Surrogate-model predictions

ML-HSE06 predicts that the nearest-neighbour configuration of the Mn interstitial and F substituting for C in 4H-SiC (remark: shallow levels aren't counted) has a +2/+1 thermodynamic level (from VBM) of 1.49 eV.
ML-r2SCAN predicts that In interstitial with charge +3 in β-Si3N4 has a long-range migration barrier of 0.18 eV.
ML-estimated HSE06 predicts that a Ca atom occupying a Ga site paired with substitutional W on the Ga sublattice in monoclinic Ga2O3 (remark: shallow levels aren't counted) has a +2/+1 thermodynamic level (from VBM) of 2.21 eV.
ML-HSE06 gives the Zr_Hf-Mn_i complex in polar orthorhombic HfO2 a complex binding energy for total charge +4 of 0.05 eV.
surrogate HSE06 predicts that phosphorus at a germanium site next to a lithium atom at an interstitial site in SiGe, ordered as zinc blende (the real alloy is random) (remark: shallow levels aren't counted) has a ε(+2/0) measured down from the conduction band edge of 0.31 eV.
ML-estimated HSE06 gives P at a site normally held by O with a single K interstitial as its nearest neighbour in monoclinic ZrO2 (remark: shallow levels aren't counted) a 0/-2 ionization level above the VBM of 5.21 eV.
ML-predicted HSE06 gives interstitial Ti in the +1 charge state in GaN in P63mc (wurtzite) a migration energy of 1.91 eV.
ML-predicted HSE06 gives Y substituting for Al directly beside Hf occupying one Al site in θ-Al2O3 in C2/m a binding energy with pair and constituents neutral of 0.33 eV.
ML-estimated HSE06 gives aluminum at an yttrium site paired with magnesium at an yttrium site in cubic Y2O3 in Ia-3 (remark: shallow levels aren't counted) a ε(-1/-2) − E_V of 5.56 eV.
estimated HSE06 predicts that the Ge_Zn-Si_Zn complex in wurtzite ZnO has a binding energy (positive if they attract) (Ge_Zn(0) + Si_Zn(+2) → Ge_Zn–Si_Zn(+2)) of 0.06 eV.
surrogate HSE06 predicts that a single Ti atom replacing Hf directly beside B on the Hf sublattice in HfZrO4 in Pc (an ordered alloy) (remark: shallow levels aren't counted) has a (0/-1) level measured from the valence band maximum of 1.1 eV.
estimated HSE06 predicts that Be in interstitial configuration, q = +2 in Y3Al5O12 (garnet) has a migration barrier of 0.87 eV.